Crystal & Symmetry & Case & Functional & Impurity solution energy relative to its pure element [eV] \\
\hline
zinc (Zn) & No. 194 & dilute La impurity & ML-r2SCAN & 0.17 \\
calcium (Ca) & No. 229 & dilute Y impurity & ML-r2SCAN & 0.77 \\
rhenium (Re) & No. 194 & dilute Si impurity & ML-r2SCAN & 0.02 \\
carbon (C) & No. 194 & dilute fluorine on a lattice site (FC) & ML-r2SCAN+rVV10 & 4.60 \\
Ti & P63/mmc & dilute Si solute & ML-r2SCAN & -1.37 \\
Ni & Im-3m & dilute Ru solute & ML-r2SCAN & 0.55 \\
Ta & P63/mmc & dilute Co solute & ML-r2SCAN & 0.44 \\
rhodium (Rh) & - & dilute Fe impurity & ML-r2SCAN & -0.39 \\
bismuth-II & - & dilute Ag impurity & ML-r2SCAN+rVV10 & 0.72 \\
copper (Cu) & - & dilute Ba impurity & ML-r2SCAN & 4.31 \\
hafnium (Hf) & No. 194 & dilute Sc impurity & ML-r2SCAN & 0.02 \\